The numbers that follow are not calculations or measurements: all are machine-learned estimates of what the specified method would give. Some random noise has been added.

With the ML-HSE06 hybrid DFT functional, the interstitial trapping energy for an extra molybdenum atom between lattice sites held at a monovacancy with two Al substituted in its first shell in Ge (remark: all defects neutral) works out to 2.2 eV.
As for the vacancy-centred Sn3V cluster in diamond-cubic germanium with the molybdenum interstitial attached, the trap binding energy (last interstitial only, all species neutral, positive if trapped) with ML-HSE06 hybrid DFT comes out at about 2.2 eV.
Density functional theory with ML-HSE06 hybrid DFT puts the interstitial trapping energy for an interstitial carbon atom trapped by a vacant site bordered by three Se in substitutional positions in α-germanium (remark: all defects neutral) at 1.0 eV.
Within ML-HSE06 hybrid DFT, the binding energy of the added interstitial for the Al_i defect added to a cluster of four C substituted next to a vacancy in diamond-cubic Ge (Fd3̄m) (remark: all defects neutral) comes to about 5.49 eV.
The binding energy (positive if they attract) (between neutral defects) for a Nb–Ti defect pair (Nb$_{i}$–Ti$_{Si}$) in diamond cubic silicon, according to ML-HSE06 hybrid DFT, is 1.51 eV.
